Surrogate-model predictions

ML-HSE06 run on monoclinic HfO2, extra H atom between lattice sites as a nearest neighbour of the P-on-Hf substitution finished: binding energy of the complex formed via P_Hf(+1) + H_i(+1) → P_Hf–H_i(+2) = 0.51 eV
ML-predicted HSE06 run on 4H-SiC (P63mc), C-on-Si substitution in the first coordination shell of Li on the C sublattice (remark: shallow levels aren't counted) finished: -1/-2 level, VBM-referenced = 2.02 eV
surrogate HSE06 run on wurtzite GaN, Sr on Ga's site next to Y on Ga's site (remark: shallow levels aren't counted) finished: transition level for 0/-1 relative to the VBM = 0.71 eV
ML-predicted HSE06 run on monoclinic ZrO2, extra O atom between lattice sites next to Sc on the Zr sublattice (remark: shallow levels aren't counted) finished: 0/-1 charge-state transition energy above the VBM = 1.3 eV